Surrogate-model predictions

With ML-predicted HSE06, we obtain for a cadmium–boron defect pair (Cd(La)–B(La)) in hexagonal La2O3 (P-3m1, #164) a pair binding energy for (B(La)-Cd(La))′ from B(La)× + Cd(La)′ (positive means attraction) of 0.37 eV. Calculations on a tungsten–bromine defect pair (W(Ga)–Br(O)) in β-Ga2O3 (C2/m, #12) with surrogate HSE06 yield a pair binding energy for (Br(O)-W(Ga))••• from Br(O)• + W(Ga)•• (positive means attraction) of -0.98 eV. With ML-predicted HSE06, we obtain for Cu on Sn's site next to Ga on Sn's site in rutile SnO2 (P42/mnm) a pair binding energy for (Cu(Sn)-Ga(Sn))′′ from Cu(Sn)′ + Ga(Sn)′ (positive means attraction) of 0.11 eV. Calculations on a lithium–sulfur defect pair (Li(i)–S(Ge)) in α-Ge with ML-predicted HSE06 yield a pair binding energy for EF at the CBM (positive means attraction) of 0.65 eV.